Predictions of a model fitted to DFT for known or invented materials (not calculations)

Calculations on the silver niobate–SrZr₀.₂₅Ti₀.₇₅O₃ heterointerface, coherently strained to (001)-oriented La₀.₅Y₀.₅ScO₃ with an ML model of a dielectric-dependent hybrid+SOC (remark: this method failed a lab check) yield a VBO (AgNbO₃ − SrZr₀.₂₅Ti₀.₇₅O₃) of 0.73 eV.

With an ML model of a dielectric-dependent hybrid+SOC, we obtain for the K₀.₅Na₀.₅Nb₀.₅Sb₀.₅O₃–silver antimonate heterointerface, coherently strained to (001)-oriented NdGaO₃ (remark: this method failed a lab check) a VBO (K₀.₅Na₀.₅Nb₀.₅Sb₀.₅O₃ − AgSbO₃) of -1.22 eV.

Calculations on β-Al0.75In0.25GaO3/β-Al1.25Ga0.75O3 on β-Al1.25In0.5Ga0.25O3(−201) with an ML model of a dielectric-dependent hybrid+SOC (remark: this method failed a lab check) yield a VBO (β-Al₀.₇₅In₀.₂₅GaO₃ − β-Al₁.₂₅Ga₀.₇₅O₃) of 0.31 eV.

Calculations on the SrHf₀.₇₅Sn₀.₂₅O₃–silver niobate heterointerface, coherently strained to (001)-oriented PrScO₃ with an ML model of a dielectric-dependent hybrid+SOC (remark: this method failed a lab check) yield a VBO (SrHf₀.₇₅Sn₀.₂₅O₃ − AgNbO₃) of -1.37 eV.

With an ML model of a dielectric-dependent hybrid+SOC, we obtain for β-AlGaO3/β-In0.25Ga1.75O3 on β-Ga2O3(001) (remark: this method failed a lab check) a VBO (β-AlGaO₃ − β-In₀.₂₅Ga₁.₇₅O₃) of -0.11 eV.

Calculations on the potassium tantalate–Ca₀.₅Pb₀.₅Hf₀.₅Ti₀.₅O₃ heterointerface, coherently strained to (001)-oriented Ba₀.₅Pb₀.₅Zr₀.₅Ge₀.₅O₃ with an ML model of a dielectric-dependent hybrid+SOC (remark: this method failed a lab check) yield a VBO (KTaO₃ − Ca₀.₅Pb₀.₅Hf₀.₅Ti₀.₅O₃) of -1.08 eV.

Calculations on β-AlGaO3/β-Al0.5In0.25Ga1.25O3 on β-Al1.5Ga0.5O3(010) with an ML model of a dielectric-dependent hybrid+SOC (remark: this method failed a lab check) yield a VBO (β-AlGaO₃ − β-Al₀.₅In₀.₂₅Ga₁.₂₅O₃) of -0.17 eV.

Calculations on the strontium stannate–YGaO₃ heterointerface, coherently strained to (001)-oriented SrHfO₃ with an ML model of a dielectric-dependent hybrid+SOC (remark: this method failed a lab check) yield a VBO (SrSnO₃ − YGaO₃) of -0.63 eV.